Within ML-DFT-r2SCAN, CaRhZnSn2 in P4/mmm is found to have an elastic shear modulus of 28 GPa.

Ge16H14TlO6 in P2_1/c was studied in ML-r2SCAN+rVV10, where its elastic shear modulus equals 10 GPa.

CaNiAl2 in Cmcm was studied in ML-DFT-r2SCAN, where its elastic shear modulus equals 45 GPa.

Within ML-DFT-r2SCAN, La2Sc6FeCu3C9 in Cmc2_1 is found to have an elastic shear modulus of 69 GPa.

Within ML-DFT-r2SCAN, Mg2MoIr5B2 in P4/mbm is found to have an elastic shear modulus of 122 GPa.

Sr2Rh2Ge in Fdd2 was studied in ML-DFT-r2SCAN, where its elastic shear modulus equals 27 GPa.

Ba6Gd2Zr4Mo3O23 in Cm was studied in ML-r2SCAN+U, where its elastic shear modulus equals 90 GPa.

Within ML-DFT-r2SCAN, CdSr(SCN)4 in I-4 is found to have an elastic shear modulus of 6 GPa.

Within ML-DFT-r2SCAN, C6H5O3N in P2_1 is found to have an elastic shear modulus of 7 GPa.

Within ML-r2SCAN+rVV10, CsNaIn2Cu2SiSe7 in P1 is found to have an elastic shear modulus of 13 GPa.

GdI2Br in C2/m was studied in ML-r2SCAN+rVV10, where its elastic shear modulus equals 6 GPa.

Within ML-DFT-r2SCAN, MgAlGaWN4 in P3m1 is found to have an elastic shear modulus of 136 GPa.